A fitted model's guesses for materials that may not exist (not simulated directly).

Calculations on Al2ScBaGe [#44] with ML-DFT (r2SCAN) yield an elastic constant (C11) of 108 GPa.
With ML-DFT (r2SCAN), we obtain for Pt9Zn2Si [#123] an elastic constant (C11) of 324 GPa.
With ML-DFT (r2SCAN), we obtain for Sn2Mg2Ca [#139] an elastic constant (C11) of 68 GPa.
Calculations on MoVTeSe3 [#70] with ML-r2SCAN+rVV10 yield an elastic constant (C11) of 115 GPa.
With ML-DFT (r2SCAN), we obtain for Fe4Si3Ge2Rh [#6] an elastic constant (C11) of 288 GPa.
Calculations on CoTi2Ge2 [#12] with ML-DFT (r2SCAN) yield an elastic constant (C11) of 246 GPa.
With ML-DFT (r2SCAN), we obtain for LaEuV2O8 [I-4m2] an elastic constant (C11) of 214 GPa.
Calculations on Ga5CrNb14Sc2C10 [#17] with ML-DFT (r2SCAN) yield an elastic constant (C11) of 364 GPa.
Calculations on Ga4Ac2O9 [#55] with ML-DFT (r2SCAN) yield an elastic constant (C11) of 192 GPa.
With ML-DFT (r2SCAN), we obtain for GeRuRhB [#47] an elastic constant (C11) of 403 GPa.
Calculations on PtTeS4 [C2/m] with ML-r2SCAN+rVV10 yield an elastic constant (C11) of 29 GPa.
With ML-DFT (r2SCAN), we obtain for AgOF [#71] an elastic constant (C11) of 76 GPa.
With ML-r2SCAN+rVV10 and r2SCAN, we obtain for Bi2CrSbS6 [Pmn21] an elastic constant (C11) of 83 GPa.
Calculations on ZrCo2Nb [#225] with ML-DFT (r2SCAN) yield an elastic constant (C11) of 262 GPa.
Calculations on Ba6S2Cl3OF3 [#7] with ML-DFT (r2SCAN) yield an elastic constant (C11) of 65 GPa.
Calculations on Mo3Ga4 [#5] with ML-DFT (r2SCAN) yield an elastic constant (C11) of 299 GPa.
Calculations on K2Ge4O9 [C2/m] with ML-DFT (r2SCAN) yield an elastic constant (C11) of 122 GPa.
Calculations on Co9YSi3 [#12] with ML-DFT (r2SCAN) yield an elastic constant (C11) of 296 GPa.
With ML-r2SCAN+rVV10, we obtain for Ce3SbI3 [I4132] an elastic constant (C11) of 58 GPa.
Calculations on Ga2Ag2Te3S [#5] with ML-r2SCAN+rVV10 yield an elastic constant (C11) of 75 GPa.
Calculations on CuMn2 [#62] with ML-r2SCAN+rVV10 yield an elastic constant (C11) of 193 GPa.
With ML-DFT (r2SCAN), we obtain for Mn4CrCo2GeN2 [P4/mmm] an elastic constant (C11) of 268 GPa.
With ML-r2SCAN+rVV10, we obtain for ReCsFCl3 [#40] an elastic constant (C11) of 37 GPa.
With ML-DFT (r2SCAN), we obtain for Mg3TiIn6Pd2 [P4mm] an elastic constant (C11) of 101 GPa.